cubic Na2S(110)/tetragonal InGaP2(112) [zincblende (110)] / ML-r2SCAN+rVV10 / interfacial dipole energy: -1.96 eV
rhombohedral Bi2Te3(0001)/orthorhombic SrSnO3(010) / ML-r2SCAN+rVV10 / interfacial dipole energy: -0.35 eV
tetragonal TmOI(001)/cubic GaAs(100), fit 4 / ML-r2SCAN+rVV10 / interfacial dipole energy: -0.53 eV
C2/m As2Te3(001) on P63/mmc SrIn2P2(0001) / ML-r2SCAN+rVV10 / interfacial dipole energy: 0.03 eV
P-3m1 Ag2F(01-11) on R-3m RbLaS2(0001) / ML-r2SCAN+rVV10 / interfacial dipole energy: 2.67 eV
cubic NaCl(100)/hexagonal CrSi2(10-10) / ML-r2SCAN+rVV10 / interfacial dipole energy: -0.99 eV
cubic RbAu(110)/tetragonal SnF4(001) / ML-r2SCAN+rVV10 / interfacial dipole energy: -3.45 eV
F-43m AlSb(110) on I-4 BAsO4(100) / ML-r2SCAN+rVV10 / interfacial dipole energy: -0.84 eV
P63/mmc Tm(10-10) on P63/m Sr3GaN3(0001) / ML-r2SCAN+rVV10 / interfacial dipole energy: 1.57 eV
face-centered cubic Pt(111)/rhombohedral Al6Ge5(10-11) / ML-r2SCAN+rVV10 / interfacial dipole energy: 1.21 eV
A15 W(100)/triclinic In4Sn3O12(01-1) / ML-r2SCAN+rVV10 / interfacial dipole energy: 0.25 eV
hexagonal Nd(0001)/orthorhombic KCuO2(110) / ML-r2SCAN+rVV10 / interfacial dipole energy: 0.71 eV